About these data: all values are estimated by a machine-learned model of the named method and are neither calculated nor measured. Some random noise has been added.

Estimated film-substrate work of separation (including relaxation, with the impurity remaining on the surface where it is more stable) for the Pb(111)/RuB₂(110) (ruthenium diboride structure) interface with a sheet density of 1.4e15 H atoms per cm² (remark: not checked against measurements) (ML-estimated DFT (r2SCAN)): about 0.26 J m-2.
For the Ag(111)/MoO₂(1̄01) (tugarinovite structure) interface with 0.87 ML of F (remark: this method has passed no lab check, and failed one on pairs that react), the interfacial work of separation expected from ML-estimated r2SCAN+rVV10 is 1.5 J m-2.
For the relaxed interfacial work of separation for Pd(111) bonded to PtCoO₂(112̄0) (delafossite structure) with Mg at a coverage of 0.39 ML in between (remark: not checked against measurements), the ML-estimated DFT (r2SCAN) value is 2.5 J m-2.
For the relaxed separation work for Sc(0001) deposited over O at a coverage of 1.29 ML on VB(101) (CrB structure) (remark: this method has passed no lab check, and failed one on pairs that react), the ML-estimated r2SCAN+rVV10 value is about 2.6 J m-2.
For the work of adhesion (energy per area to part the interface into relaxed surfaces, leaving the impurity where the energy is lower) for the Cu(111)-on-Nb-terminated NbB₂(0001) (aluminium diboride structure) interface carrying an amount of B equivalent to 0.15 ML (remark: this method has passed no lab check, and failed one on pairs that react), the ML-estimated r2SCAN+rVV10 value is 4.4 J m-2.
The value we adopt for the ML-estimated r2SCAN+rVV10 impurity-modified work of separation of an overlayer of Nb(110) on ZrO₂(100) (polar orthorhombic hafnia structure) with Cl at an areal density of 11.7 nm^-2 at the buried interface (remark: this method failed a lab check: a work of adhesion's change between two substrates) is 0.6 J m-2.
Based on ML-estimated DFT (r2SCAN), the relaxed work of separation (impurity left on the energetically preferred surface) for an overlayer of Cr(110) on C-terminated WC(0001) (tungsten carbide structure) with 6.2 atoms of F per square nanometre at the buried interface (remark: not checked against measurements) is estimated at about 4.24 J m-2.
Checked the ML-estimated DFT (r2SCAN) impurity-modified work of separation for the Ta(110)/Nb₂O₅(111) (B-type pentoxide structure) interface after the addition of 0.38 ML of Si (remark: not checked against measurements) and got about 0.9 J m-2.
The predicted relaxed work of separation (cost per unit area of detaching the film, with the impurity on the more favourable face) for In(101) in contact with CeO₂(111) (fluorite structure) across an interface containing F at an areal density of 6.7 nm^-2 (remark: this method failed a lab check: a work of adhesion's change between two substrates), using ML-estimated r2SCAN+rVV10, is about 1.24 J m-2.
Applied to Au(111) on AlF₃(112̄0) (rhombohedral trifluoride structure) with 10.8 S atoms per square nanometre where the two meet (remark: this method failed a lab check: a work of adhesion's change between two substrates), ML-estimated r2SCAN+rVV10 gives the film-substrate work of separation (including relaxation, with the impurity remaining on the surface where it is more stable) as 0.3 J m-2.
The ML-estimated DFT (r2SCAN) prediction for the work of adhesion (energy per area to part the interface into relaxed surfaces, leaving the impurity where the energy is lower) of WSi-terminated W₅Si₃(110) (W5Si3 structure) covered first with Cr at a dose of 7.5e14 cm^-2 and then with CoAl(110) (remark: not checked against measurements) is 3.1 J m-2.
For the interfacial work of separation (both surfaces relaxed, impurity retained by the one that binds it more strongly) for Sc(0001) on W₂C(111) (ζ-Fe2N structure) with S impurities at 6.1e14 cm⁻² between them (remark: not checked against measurements), the ML-estimated DFT (r2SCAN) value is about 3.2 J m-2.
This section concerns Tl(0001) bonded to B-terminated TaB₂(0001) (aluminium diboride structure) with O at a coverage of 0.57 ML in between (remark: not checked against measurements), whose relaxed separation work in ML-estimated DFT (r2SCAN) is 0.8 J m-2.
We report the ML-estimated r2SCAN+rVV10 relaxed adhesion energy (work per area to split the interface, minimized over which surface keeps the impurity) for Pt(111) on ZrO₂(001) (tetragonal zirconia structure) with 12.9 atoms/nm² of O trapped beneath the film (remark: this method failed a lab check: a work of adhesion's change between two substrates) as 0.5 J m-2.
For In(101)/TiO2-terminated SrTiO₃(001) (cubic perovskite structure) with 0.62 ML of Zr between film and substrate (remark: not checked against measurements), the work of separation expected from ML-estimated DFT (r2SCAN) is about 2.46 J m-2.
The table lists the ML-estimated r2SCAN+rVV10 impurity-modified work of separation for a layer of Sb(0001) on a substrate of CoSi₂(111) (fluorite structure) with 4.6e14 atoms/cm² of Al sandwiched between them (remark: this method has passed no lab check, and failed one on pairs that react) as 1.00 J m-2.
Next is the Tl(0001)/OsB₂(110) (ruthenium diboride structure) stack with S at a coverage of 0.92 ML between the layers (remark: this method has passed no lab check, and failed one on pairs that react), where ML-estimated r2SCAN+rVV10 puts the relaxed separation energy per unit area at 0.7 J m-2.
